- SnMg<sub>6</sub>Sr<sub>2</sub> [No. 123]: ML-r2SCAN meta-GGA G 19.2 GPa
- Rh<sub>4</sub>MgGe<sub>6</sub> [No. 15]: ML-r2SCAN meta-GGA formation enthalpy -0.46 eV per atom
- PdS<sub>2</sub>O<sub>8</sub> [No. 12], (001)-oriented surface: ML-r2SCAN+rVV10 VBM depth below vacuum 8.59 eV
- In<sub>2</sub>BiO<sub>2</sub>F<sub>5</sub> [No. 62], (031)-oriented surface: ML-r2SCAN+rVV10 surface energy γ 0.84 J m-2